Estimates for ideal, clean interfaces

Within ML-predicted r2SCAN+rVV10, technetium(10-10) on a magnesium tetraboride (101) substrate (remark: this method failed a lab check: work of separation) is found to have a work of separation of 3.21 J/m². Within ML-predicted r2SCAN+rVV10, scandium diboride (11-20) on a chromium dioxide (100) substrate is found to have a work of separation of 3.41 J/m². P6422 TaSi2(0001) on I4/mmm MoSi2(101) was studied in ML-predicted r2SCAN+rVV10, where its work of separation equals 3.33 J/m². Within ML-predicted r2SCAN+rVV10, CoPt(100) on a Nb4AlC3(0001) substrate is found to have a work of separation of 5.27 J/m². Within ML-predicted r2SCAN+rVV10, platinum digermanide (101) on a LaMg3(111) substrate is found to have a work of separation of 2.58 J/m². C2/m Nb2Se(001) on P6/mmm VB2(10-12) was studied in ML-predicted r2SCAN+rVV10, where its work of separation equals 2.33 J/m². Within ML-predicted r2SCAN+rVV10, vanadium nitride (100) on a RbTbSe2(10-11) substrate (remark: this method failed a lab check: work of separation) is found to have a work of separation of 0.43 J/m². Nb4O5(100) on a silver aluminum telluride (101) substrate was studied in ML-predicted r2SCAN+rVV10 (remark: this method failed a lab check: work of separation), where its work of separation equals 1.69 J/m². Within ML-predicted r2SCAN+rVV10, niobium diboride (11-20) on an AlInN2(110) [wurtzite (10-10)] substrate (remark: this method failed a lab check: work of separation) is found to have a work of separation of 2.82 J/m². Within ML-predicted r2SCAN+rVV10, titanium aluminide (110) on an YNi2(110) substrate is found to have a work of separation of 3.46 J/m². Fd-3m Si(100) on Cmcm DyCl3(001) was studied in ML-predicted r2SCAN+rVV10, where its work of separation equals 0.3 J/m². Pd3S(001) on an YIr2(110) substrate was studied in ML-predicted r2SCAN+rVV10, where its work of separation equals 3.96 J/m².